Estimates from a network trained on simulations for known or invented materials (not simulated directly).

With ML-r2SCAN+U+rVV10, we obtain for CsMgNbCl₆ (space group C2/c) a hole effective mass of 14 m_0.
Calculations on KCaHS (space group R3m) with ML-DFT-r2SCAN yield a hole effective mass of 3.0 m_0.
With ML-DFT-r2SCAN, we obtain for Ba₃CaZr₁₅Ge₃O₄₀ (space group P1) a hole effective mass of 11 m_0.
Calculations on NaIrF₆ (space group R3̄) with ML-DFT-r2SCAN yield a hole effective mass of 26 m_0.
Calculations on Cu₂MgSiSeS₃ (space group Cm) with ML-r2SCAN, averaged at 300 K, over all directions yield a mean hole effective mass mh* of 1.2 m_0.
With ML-DFT-r2SCAN, we obtain for LLF (LiLuF₄) (space group Pnma) a hole effective mass of 9 m_0.
With ML-DFT-r2SCAN, we obtain for copper manganese tin selenide (Cu₂MnSnSe₄) (space group P1) a hole effective mass of 1.0 m_0.
Calculations on barium thioaluminate (BaAl₂S₄) (space group Cccm) with ML-r2SCAN+rVV10 yield a hole effective mass of 1.3 m_0.
Calculations on Mg₂BeS₃ (space group Imm2) with ML-DFT-r2SCAN yield a hole effective mass of 1.1 m_0.
Calculations on Rb4Na2Th3Np3O24 (space group R-3m) with ML-DFT-r2SCAN yield a hole effective mass of 7 m_0.
Calculations on Ag₂Ga₂TeSe₃ (space group C2) with ML-r2SCAN+rVV10 yield a hole effective mass of 0.6 m_0.
Calculations on Ta₃NbCl₁₂O₄ (space group C2/c) with ML-r2SCAN+rVV10 yield a hole effective mass of 7 m_0.
With ML-r2SCAN+rVV10, we obtain for Ba₂Mg₃S₅ (space group Pnma) a hole effective mass of 1.3 m_0.
Calculations on Ga₃SbAs₂ (space group P2₁/m) with ML-r2SCAN+rVV10 yield a hole effective mass of 0.31 m_0.
Calculations on Ac2GeMoO8 (space group I-4) with ML-DFT-r2SCAN yield a hole effective mass of 5 m_0.
Calculations on Tl₄Mo₃Pt₂W₃O₂₄ (space group P3m1) with ML-DFT-r2SCAN yield a hole effective mass of 5 m_0.
With ML-r2SCAN+rVV10, we obtain for C₂H₄BrN₃ (space group P2₁/c) a hole effective mass of 6 m_0.
Calculations on Cs₂PtC₂H₂ (space group C2/m) with ML-HSE06 with spin-orbit coupling where it matters, averaged at 300 K, over all directions yield an average effective mass of holes with the HSE06 hybrid functional of 1.2 m_0.
Calculations on Tl₃BaPb₂F₉ (space group P3̄m1) with ML-DFT-r2SCAN yield a hole effective mass of 2.0 m_0.
Calculations on Tl2RuF6 (space group C2/m) with ML-DFT-r2SCAN yield a hole effective mass of 14 m_0.
Calculations on KRb₃Al₄Si₄O₁₆ (space group P6₃) with ML-DFT-r2SCAN yield a hole effective mass of 8 m_0.
Calculations on Na₆LuScBi₄Se₁₂ (space group P2₁/c) with ML-r2SCAN+rVV10 yield a hole effective mass of 0.6 m_0.
With ML-DFT-r2SCAN, we obtain for CsNdO₂ (space group P6₃/mmc) a hole effective mass of 2.8 m_0.
With ML-r2SCAN+rVV10, we obtain for BaY2SnSe6 (space group Ima2) a hole effective mass of 0.9 m_0.